Estimates from a network trained on simulations for possibly hypothetical materials:

According to ML-DFT-r2SCAN, MoNa$_{2}$RbCs$_{2}$O$_{6}$ (#44) has a VB1–VB2 splitting in the spin channel of the VBM of 0.027 eV.
According to ML-DFT-r2SCAN, CsCrF$_{6}$ (#148) has a VB1–VB2 splitting in the spin channel of the VBM of 1.397 eV.
According to ML-r2SCAN+U+rVV10, FeSc$_{3}$F$_{12}$ (#139) has a VB1–VB2 splitting in the spin channel of the VBM of 0.016 eV.
According to ML-r2SCAN+U, KBa2UO5 (Immm) has a VB1–VB2 splitting in the spin channel of the VBM of 1.169 eV.
At the ML-r2SCAN+rVV10 level, Si6H4Cl2CuN2S (P21/m) shows a VB1–VB2 splitting in the spin channel of the VBM of 0.007 eV.
At the ML-r2SCAN+rVV10 level, C16H20FeN6O8 (P-1) shows a VB1–VB2 splitting in the spin channel of the VBM of 1.233 eV.
At the ML-r2SCAN+U level, Ti$_{4}$ScCuO$_{10}$ (#122) shows a VB1–VB2 splitting in the spin channel of the VBM of 0.009 eV.
At the ML-DFT-r2SCAN level, Cu4O(TaO4)2 (Pnma) shows a VB1–VB2 splitting in the spin channel of the VBM of 0.000 eV.
At the ML-r2SCAN+U level, MoCaF$_{6}$ (#225) shows a VB1–VB2 splitting in the spin channel of the VBM of 0.000 eV.
According to ML-DFT-r2SCAN, RbPuO$_{5}$C (#194) has a VB1–VB2 splitting in the spin channel of the VBM of 0.000 eV.
At the ML-r2SCAN+U level, Fe$_{3}$Sm$_{2}$NdCa$_{6}$O$_{15}$ (#1) shows a VB1–VB2 splitting in the spin channel of the VBM of 0.034 eV.
According to ML-r2SCAN+U, Cu$_{2}$CeRbCl$_{8}$ (#12) has a VB1–VB2 splitting in the spin channel of the VBM of 0.540 eV.
According to ML-DFT-r2SCAN, IrKNaF$_{6}$ (#2) has a VB1–VB2 splitting in the spin channel of the VBM of 0.010 eV.
At the ML-r2SCAN+U+rVV10 level, Cr$_{2}$FBr$_{3}$ (#31) shows a VB1–VB2 splitting in the spin channel of the VBM of 0.008 eV.
At the ML-r2SCAN+U level, Li2Zr3NbV7O21 (P2/m) shows a VB1–VB2 splitting in the spin channel of the VBM of 0.014 eV.
At the ML-DFT-r2SCAN level, CuYCa$_{2}$O$_{6}$ (#14) shows a VB1–VB2 splitting in the spin channel of the VBM of 0.001 eV.
At the ML-r2SCAN+rVV10 level, UY$_{3}$Se$_{4}$I$_{4}$ (#38) shows a VB1–VB2 splitting in the spin channel of the VBM of 0.009 eV.
According to ML-r2SCAN+U, Fe$_{2}$OF$_{4}$ (#38) has a VB1–VB2 splitting in the spin channel of the VBM of 0.150 eV.
According to ML-r2SCAN+rVV10, UCu$_{2}$K$_{2}$Se$_{4}$ (#12) has a VB1–VB2 splitting in the spin channel of the VBM of 0.261 eV.
According to ML-r2SCAN+U+rVV10, VMn$_{3}$I$_{8}$ (#166) has a VB1–VB2 splitting in the spin channel of the VBM of 0.003 eV.
At the ML-r2SCAN+U+rVV10 level, TlBiCo2Cl8 (R-3) shows a VB1–VB2 splitting in the spin channel of the VBM of 0.006 eV.
According to ML-r2SCAN+U, Ta$_{2}$Co$_{4}$S$_{9}$ (#165) has a VB1–VB2 splitting in the spin channel of the VBM of 0.012 eV.
According to ML-r2SCAN+rVV10, Br12 Gd1 Ir2 Ni2 O1 Re3 (P2$_1$/c, #14) has a VB1–VB2 splitting in the spin channel of the VBM of 0.003 eV.